Machine-learning estimates, not calculations

C2/m NbTe2(20-1) on an I41md NbAs(001) substrate was studied in estimated r2SCAN+rVV10, where its ideal work of separation (W_sep) equals 2.12 J m⁻². Fm-3m VN(100) on a C2/m Al2O3(100) substrate was studied in estimated r2SCAN+rVV10 (remark: this method failed a lab check: work of separation), where its ideal work of separation (W_sep) equals 2.03 J m⁻². Within estimated r2SCAN+rVV10, P2/c Lu2WO6(001) on a F-43m ZnTe(110) substrate is found to have an ideal work of separation (W_sep) of 0.64 J m⁻². Within estimated r2SCAN+rVV10, Fm-3m Al(110) on P21/c Pd7Se2(001) is found to have an ideal work of separation (W_sep) of 3.9 J m⁻². P63/mmc ZrNi3(0001) on a Pbcn Mo2C(010) substrate was studied in estimated r2SCAN+rVV10, where its ideal work of separation (W_sep) equals 4.37 J m⁻². Pnma MoGe2(001) on P63/mmc NiAs(10-10) was studied in estimated r2SCAN+rVV10, where its ideal work of separation (W_sep) equals 2.53 J m⁻². C2/m Pt3Si(11-1) on a P63/mmc TaS2(0001) substrate was studied in estimated r2SCAN+rVV10, where its ideal work of separation (W_sep) equals 1.74 J m⁻². Within estimated r2SCAN+rVV10, P21/m NbSe3(001) on a Pm-3m ScAl3(110) substrate is found to have an ideal work of separation (W_sep) of 1.7 J m⁻². Within estimated r2SCAN+rVV10, Fm-3m Rh(100) on P63/mmc Be(10-11) is found to have an ideal work of separation (W_sep) of 5.37 J m⁻². Within estimated r2SCAN+rVV10, P63/mmc Ru(10-10) on a Pnma GeSe(001) substrate (remark: this method failed a lab check: work of separation) is found to have an ideal work of separation (W_sep) of 2.7 J m⁻². I41md TaAs(001) on a Pm-3n V3Sb(111) substrate was studied in estimated r2SCAN+rVV10, where its ideal work of separation (W_sep) equals 3.76 J m⁻². Im-3m Cr(110) on a P21/c MoO2(100) substrate was studied in estimated r2SCAN+rVV10, where its ideal work of separation (W_sep) equals 3.15 J m⁻². Within estimated r2SCAN+rVV10, P63/mmc Ru2B3(10-12) on a P42/mnm TaO2(110) substrate is found to have an ideal work of separation (W_sep) of 2.46 J m⁻². Within estimated r2SCAN+rVV10, Pnma LaRhO3(100) on a Pm-3m ScF3(110) substrate is found to have an ideal work of separation (W_sep) of 2.19 J m⁻². Within estimated r2SCAN+rVV10, the Ta2B(101) (CuAl2 type)/Ba(110) interface (remark: this method has passed no lab check, and failed one on pairs that react) is found to have a separation work of 1.93 J m⁻². Within estimated r2SCAN+rVV10, Fm-3m Pd(100) on a F-43m SiC(100) substrate (remark: this method failed a lab check: work of separation) is found to have an ideal work of separation (W_sep) of 5.28 J m⁻². P6422 TaSi2(10-11) on a P2/c ScTaO4(010) substrate was studied in estimated r2SCAN+rVV10 (remark: this method failed a lab check: work of separation), where its ideal work of separation (W_sep) equals 1.17 J m⁻². I4/mcm TiSb2(101) on a P63/mmc Nb2AlC(0001) substrate was studied in estimated r2SCAN+rVV10, where its ideal work of separation (W_sep) equals 3.55 J m⁻². Within estimated r2SCAN+rVV10, P63/mmc V2AlC(0001) on Fdd2 PtF4(100) (remark: this method failed a lab check: work of separation) is found to have an ideal work of separation (W_sep) of 5.06 J m⁻². P6222 NbSi2(0001) on F-43m InP(111)B was studied in estimated r2SCAN+rVV10 (remark: this method failed a lab check: work of separation), where its ideal work of separation (W_sep) equals 2 J m⁻². Within estimated r2SCAN+rVV10, P42/mnm RuO2(110) on a Fm-3m Au(111) substrate is found to have an ideal work of separation (W_sep) of 1.18 J m⁻². R-3m TlBiTe2(01-12) on P42/mnm GeO2(100) was studied in estimated r2SCAN+rVV10, where its ideal work of separation (W_sep) equals 0.52 J m⁻². Within estimated r2SCAN+rVV10, P63mc CdSe(0001)A on a R-3 MnTiO3(0001) substrate is found to have an ideal work of separation (W_sep) of 0.76 J m⁻². Within estimated r2SCAN+rVV10, Tl(0001) on Sn-ended Ti2SnC(0001) (211 MAX structure) (remark: this method has passed no lab check, and failed one on pairs that react) is found to have a separation work of 1.18 J m⁻². Within estimated r2SCAN+rVV10, Pm-3m YbIn(110) on P3m1 CuScS2(11-20) (remark: this method failed a lab check: work of separation) is found to have an ideal work of separation (W_sep) of 1.49 J m⁻². Within estimated r2SCAN+rVV10, R-3m KTbS2(0001) on F-43m BeS(111)B is found to have an ideal work of separation (W_sep) of 0.38 J m⁻². Fm-3m Co2FeAl(100) on a Pm-3m HfIr3(100) substrate was studied in estimated r2SCAN+rVV10, where its ideal work of separation (W_sep) equals 6.38 J m⁻². Within estimated r2SCAN+rVV10, R-3m CuGaO2(01-12) on an Immm Rb2PtS2(011) substrate is found to have an ideal work of separation (W_sep) of 0.67 J m⁻². I4/mmm In(001) on a Pm-3m KHgF3(100) substrate was studied in estimated r2SCAN+rVV10 (remark: this method failed a lab check: work of separation), where its ideal work of separation (W_sep) equals 1.5 J m⁻². Within estimated r2SCAN+rVV10, Pnma Sn2S3(001) on a P63/mmc BN(0001) substrate is found to have an ideal work of separation (W_sep) of 0.24 J m⁻². P-1 HfZrO4(101) [baddeleyite (-101)] on a R-3m MgCN2(01-12) substrate was studied in estimated r2SCAN+rVV10, where its ideal work of separation (W_sep) equals 1.58 J m⁻². P63/mmc Ru(0001) on a R-3m KHoS2(0001) substrate was studied in estimated r2SCAN+rVV10 (remark: this method failed a lab check: work of separation), where its ideal work of separation (W_sep) equals 0.41 J m⁻².